Estimates for ideal, clean interfaces

Within ML-r²SCAN+rVV10, orthorhombic yttrium monosilicide (001)/cubic rhodium (110) is found to have a work of separation W_sep of 4.12 J/m².
monoclinic titanium monoxide (001)/cubic FeNi₃ (100) was studied in ML-r²SCAN+rVV10, where its work of separation W_sep equals 3.54 J/m².
Within ML-r²SCAN+rVV10, cubic lithium (100)/hexagonal carbon (0001) is found to have a work of separation W_sep of 0.75 J/m².
tetragonal CZTS (100)/orthorhombic molybdenum trioxide (100) was studied in ML-r²SCAN+rVV10, where its work of separation W_sep equals 0.29 J/m².